ZrNbLa$_2$ in #99 was studied in ML-r2SCAN+D4, where its formation energy equals 0.12 eV per atom.

Within ML-HSE06, amorphous Al69Ge31 oxynitride with 29% N (remark: a learned potential made the glass) is found to have an estimated gap with tail states of 3.83 eV.

Within ML-r2SCAN+rVV10, bilayer Ni2BiTe2 (remark: this method failed a lab check) is found to have a work of separation of 0.443 J/m².

Zr$_4$Mo$_2$N in #141 was studied in ML-r2SCAN, from the Fermi surface, where its mean plasma frequency equals 2.44 eV.

the trigonal Ge$_2$Sb$_2$Te$_5$(0001)/orthorhombic YCuS$_2$(001) heterojunction was studied in ML-r2SCAN+rVV10 with HSE06 band edges, where its valence offset (film less substrate) equals 1.24 eV.

Ba3Li2TbCdAu3 in I4/mmm was studied in ML-r2SCAN, where its plasma frequency equals 3.07 eV.

Within ML-r2SCAN+rVV10 with HSE06 band edges, the cubic CdF$_2$(110)/cubic ScPdSb(110) heterojunction is found to have a valence offset (film less substrate) of -5.23 eV.

Ba$_{10}$Te$_8$SeS in #156 was studied in ML-r2SCAN and r2SCAN+rVV10, where its electronic permittivity equals 5.22.

Interstitial S in Ag3NTeS3 in R3c was studied in ML-HSE06 (remark: further charges may be stable), where its transition level above valence band (0/-1) equals 1.12 eV.

A (010)-oriented surface of RbKAgO(NO$_3$) in #3 was studied in ML-r2SCAN, where its surface energy equals 0.22 J/m².

Within ML-r2SCAN, a (001)-oriented surface of Ag$_5$Au$_4$In in #12 is found to have a surface energy of 0.88 J/m².

Within ML-r2SCAN, La$_2$ScMg in #44 is found to have a plasma frequency of 2.75 eV.